{"formula": "Eu(NO3)3", "sg": "P21/c", "case": "O migration by the vacancy mechanism, charge: -2, path: the easiest", "xc": "ML-HSE06 on a learned potential's paths", "migration barrier [eV]": 0.70}
{"formula": "ScZr3Be2B6 (scandium zirconium beryllium boride)", "sg": "P6/mmm, No. 191", "xc": "ML-DFT (r2SCAN)", "predicted band gap [eV]": 0.00}
{"formula": "PbNaBrF2", "sg": "P4mm, No. 99", "xc": "ML-DFT (r2SCAN)", "hole mass [m_e]": 1.91}
{"formula": "Ti5Se4(110) [I4/m] on top of B4C(010) [Cm]", "xc": "ML-r²SCAN+rVV10 with HSE06 band edges", "remark": "this method failed a lab check", "electron barrier [eV]": 2.17}
{"formula": "ZrGePt2Se8", "sg": "P2/m, No. 10", "case": "at 300 kelvin", "xc": "ML-r²SCAN+rVV10", "isotopically pure lattice thermal conductivity [W/(m K)]": 8.1}
{"formula": "YMn5FeAu5 intermetallic", "sg": "P-1, No. 2", "xc": "ML-DFT (r2SCAN)", "plasma frequency [eV]": 2.74}
{"formula": "Mg2TiSc5", "sg": "Cmcm", "case": "(150) surface", "xc": "ML-DFT (r2SCAN)", "surface energy [J/m2]": 1.19}
{"formula": "a-Mg0.56Si0.27Y0.17Ox", "xc": "ML-DFT (r2SCAN)", "remark": "a learned potential made the glass", "formation energy [eV/atom]": -3.09}
{"formula": "K4VMo2P2S16", "sg": "C2/c", "xc": "ML-r²SCAN+rVV10", "hole mass [m_e]": 9.6}
{"formula": "a-Ta0.91Sr0.09Ox", "xc": "ML-r²SCAN with HSE06's shift", "remark": "a learned potential made the glass; this method failed a lab check", "predicted Tauc gap [eV]": 4.67}
{"formula": "amorphous Sb47Ge11S26Te16", "xc": "ML-r²SCAN+rVV10", "remark": "a learned potential made the glass", "formation energy [eV/atom]": -0.03}
{"formula": "amorphous Sb74Ga26 oxide", "xc": "ML-DFT (r2SCAN)", "remark": "a learned potential made the glass", "static dielectric constant": 13.8}
{"formula": "BAs(111)B [F-43m]/NiS(11-20) [R3m] junction", "xc": "ML-r²SCAN+rVV10", "remark": "this method failed a lab check", "work of separation [J/m²]": 1.73}
{"formula": "Ti4CN2", "sg": "Cmcm, No. 63", "xc": "ML-hybrid DFT (HSE06)", "predicted band gap [eV]": 0.00}
{"formula": "GeFe3O5", "sg": "C2, No. 5", "case": "at 300 kelvin", "xc": "ML-r²SCAN+U", "isotopically pure lattice thermal conductivity [W/(m K)]": 6.2}
{"formula": "BaPb2", "sg": "P63/mmc", "case": "Pb migration by the vacancy mechanism, path: the easiest", "xc": "ML-r²SCAN on a learned potential's paths", "migration barrier [eV]": 0.58}